Machine-learning estimates, not calculations

Calculations on Cmcm Ta3N5(001) on Cmc21 Si2N2O(100) with estimated r²SCAN+rVV10 yield a work of separation (WoS) of 1.8 J/m2.

Calculations on the Sr(10-11)/SiC(110) [F-43m] interface with estimated r²SCAN+rVV10 (remark: this method failed a lab check: work of separation) yield a work of separation (WoS) of 2.1 J/m2.

Calculations on Pmn21 Cu2CdSiS4(110) on P42/mmc PtS(110) with estimated r²SCAN+rVV10 yield a work of separation (WoS) of 0.7 J/m2.

Calculations on the PtSn(10-11)/bcc W(100) interface with estimated r²SCAN+rVV10 yield a work of separation (WoS) of 4.3 J/m2.

With estimated r²SCAN+rVV10, we obtain for the TaNi2(110)/SiTe2(0001) interface a work of separation (WoS) of 2.5 J/m2.

With estimated r²SCAN+rVV10, we obtain for the KPrO2(10-14)/Na2O(110) interface a work of separation (WoS) of 0.8 J/m2.

With estimated r²SCAN+rVV10, we obtain for the CoSn2(100)/Bi(0001) interface a work of separation (WoS) of 0.7 J/m2.

With estimated r²SCAN+rVV10, we obtain for the LiO(11-20)/cubic LaAlO3(110) interface a work of separation (WoS) of 2.2 J/m2.

Calculations on the ZrTe(10-10)/YH2(111) interface with estimated r²SCAN+rVV10 yield a work of separation (WoS) of 1 J/m2.

With estimated r²SCAN+rVV10, we obtain for the Mo(110)/HfSiO4(101) interface (remark: this method failed a lab check: work of separation) a work of separation (WoS) of 2.1 J/m2.

With estimated r²SCAN+rVV10, we obtain for Pm-3m CoAl(110) on P-3m1 BaMg2Sb2(0001) (remark: this method failed a lab check: work of separation) a work of separation (WoS) of 1.7 J/m2.

Calculations on the Fe3Al(110)/CuAl2(211) interface with estimated r²SCAN+rVV10 yield a work of separation (WoS) of 3.4 J/m2.

Calculations on Ir(001) on top of tugarinovite-structured MoO2(010) with estimated r²SCAN+rVV10 (remark: this method has passed no lab check, and failed one on pairs that react) yield an interfacial cleavage energy of 2.4 J/m2.

Calculations on the CoSi2(110)/Tm2O2S(01-11) interface with estimated r²SCAN+rVV10 (remark: this method failed a lab check: work of separation) yield a work of separation (WoS) of 1.3 J/m2.

Calculations on the SrSnO3(001)/CaSnF6(01-12) interface with estimated r²SCAN+rVV10 yield a work of separation (WoS) of 1.2 J/m2.

With estimated r²SCAN+rVV10, we obtain for P4/mmm NbIr(101) on P41212 SiO2(101) (remark: this method failed a lab check: work of separation) a work of separation (WoS) of 2.9 J/m2.

With estimated r²SCAN+rVV10, we obtain for Fm-3m Pt(111) on R-3m RbHoS2(0001) (remark: this method failed a lab check: work of separation) a work of separation (WoS) of 0.5 J/m2.

With estimated r²SCAN+rVV10, we obtain for the Na(100)/AlAs(110) interface (remark: this method failed a lab check: work of separation) a work of separation (WoS) of 0.7 J/m2.

With estimated r²SCAN+rVV10, we obtain for Im-3 IrAs3(100) on Pa-3 PtAs2(100) a work of separation (WoS) of 2 J/m2.

With estimated r²SCAN+rVV10, we obtain for Fm-3m Al(110) on Pnma ZrGe(110) a work of separation (WoS) of 2.1 J/m2.

Calculations on the Sr4P2O(001)/LiTa3O8(110) interface with estimated r²SCAN+rVV10 yield a work of separation (WoS) of 0.8 J/m2.

Calculations on the HfB2(0001)/Nb4O5(100) interface with estimated r²SCAN+rVV10 yield a work of separation (WoS) of 4 J/m2.

Calculations on R-3m Pt3Te4(0001) on Cmcm TiSi2(021) with estimated r²SCAN+rVV10 yield a work of separation (WoS) of 0.8 J/m2.

Calculations on Pt(111) on top of valentinite-structured Sb2O3(100) with estimated r²SCAN+rVV10 (remark: this method failed a lab check: a work of adhesion's change between two substrates) yield an interfacial cleavage energy of 0.9 J/m2.